Estimated by a model fitted to DFT

[ML-predicted HSE06 hybrid DFT] 4H-SiC, P–vacancy defect pair (P(C)–V(Si)): E_b (energy released on pairing) for P(C)^• + V(Si)′′′′ → (P(C)–V(Si))′′′ = 3.77 eV
[ML-estimated HSE06 hybrid DFT] argutite (GeO2), C–H defect pair (C(i)–H(i)): E_b (energy released on pairing) for neutral defects = 1.46 eV
[ML-HSE06 hybrid DFT] diamond-cubic Ge, As–Co defect pair (As(Ge)–Co(i)): E_b (energy released on pairing) for neutral defects = -0.08 eV
[ML-estimated HSE06 hybrid DFT] cubic BAs (F-43m), F on As's site next to In on B's site: E_b (energy released on pairing) for n-type limit, E_F = E_c = 1.9 eV
[surrogate HSE06 hybrid DFT] 2H-WS2 (P63/mmc), Ta on W's site next to interstitial K: E_b (energy released on pairing) for Ta(W)′ + K(i)^• → (Ta(W)–K(i))^× = 0.47 eV
[estimated HSE06 hybrid DFT] monoclinic HfO2 (P2_1/c), Ba–La defect pair (Ba(Hf)–La(Hf)): E_b (energy released on pairing) for Fermi level at the host's own trapped hole's level = 0.12 eV
[ML-HSE06 hybrid DFT] monoclinic ZrO2 (P2_1/c), N–Cr defect pair (N(O)–Cr(i)): E_b (energy released on pairing) for N(O)^•• + Cr(i)^••• → (N(O)–Cr(i))^••••• = -0.54 eV
[ML-predicted HSE06 hybrid DFT] rutile SnO2, C–Mg defect pair (C(O)–Mg(Sn)): E_b (energy released on pairing) for n-type limit, E_F = E_c = 1.51 eV
[ML-predicted HSE06 hybrid DFT] zircon-type HfSiO4, B–Ga defect pair (B(Hf)–Ga(Hf)): E_b (energy released on pairing) for E_F = E_v + E_g/2 = 0.02 eV
[ML-HSE06 hybrid DFT] alpha-SnO (P4/nmm), defect pair of O-site F and a vanadium interstitial: E_b (energy released on pairing) for E_F = E_v + E_g/2 = -0.42 eV
[estimated HSE06 hybrid DFT] wurtzite GaN (P63mc), Cl on N's site next to La on Ga's site: E_b (energy released on pairing) for E_F = E_v + E_g/2 = 0.24 eV
[ML-predicted HSE06 hybrid DFT] zinc-blende GaP (F-43m), Cl–Se defect pair (Cl(P)–Se(P)): E_b (energy released on pairing) for p-type limit, E_F = E_v = -0.61 eV
[ML-estimated HSE06 hybrid DFT] quartz (SiO2) (P3_221), Ca–vacancy defect pair (Ca(Si)–V(Si)): E_b (energy released on pairing) for n-type limit, E_F = E_c = -2.29 eV
[estimated HSE06 hybrid DFT] bixbyite In2O3 (Ia-3), Fe–K defect pair (Fe(i)–K(i)): E_b (energy released on pairing) for Fe(i)^•• + K(i)^• → (Fe(i)–K(i))^••• = -0.5 eV
[ML-estimated HSE06 hybrid DFT] diamond cubic Si, As–Cr defect pair (As(Si)–Cr(i)): E_b (energy released on pairing) for p-type limit, E_F = E_v = -0.41 eV
[surrogate HSE06 hybrid DFT] wurtzite ZnO (P6_3mc), Mg–Cl defect pair (Mg(Zn)–Cl(i)): E_b (energy released on pairing) for E_F = E_v + E_g/2 = 0.13 eV
[ML-predicted HSE06 hybrid DFT] ordered Hf0.5Zr0.5O2 (Pc), N–O defect pair (N(O)–O(i)), alloy in an ordered configuration: E_b (energy released on pairing) for neutral defects = 1.3 eV
[estimated HSE06 hybrid DFT] 2H-AlN, Zr–Co defect pair (Zr(Al)–Co(i)): E_b (energy released on pairing) for Zr(Al)^• + Co(i)^•• → (Zr(Al)–Co(i))^••• = -1.03 eV
[ML-estimated HSE06 hybrid DFT] alpha-Al2O3, Hf–P defect pair (Hf(Al)–P(Al)): E_b (energy released on pairing) for Hf(Al)′ + P(Al)′′′′ → (Hf(Al)–P(Al))′′′′′ = 2.3 eV
[estimated HSE06 hybrid DFT] rhombohedral perovskite LaAlO3, Na–Si defect pair (Na(La)–Si(Al)): E_b (energy released on pairing) for Na(La)′ + Si(Al)^• → (Na(La)–Si(Al))^× = 0.21 eV
[surrogate HSE06 hybrid DFT] monoclinic Ga2O3, P–vacancy defect pair (P(Ga)–V(Ga)): E_b (energy released on pairing) for P(Ga)^•• + V(Ga)^× → (P(Ga)–V(Ga))^•• = 0.89 eV
[ML-HSE06 hybrid DFT] ZB GaAs, N–W defect pair (N(As)–W(Ga)): E_b (energy released on pairing) for N(As)^× + W(Ga)^•• → (N(As)–W(Ga))^•• = 0.12 eV
[ML-HSE06 hybrid DFT] diamond (C), Hf–S defect pair (Hf(C)–S(C)): E_b (energy released on pairing) for neutral defects = 0.76 eV
[estimated HSE06 hybrid DFT] antiferrodistortive SrTiO3, Ge–Sc defect pair (Ge(Sr)–Sc(Sr)): E_b (energy released on pairing) for Ge(Sr)^× + Sc(Sr)^• → (Ge(Sr)–Sc(Sr))^• = 0.11 eV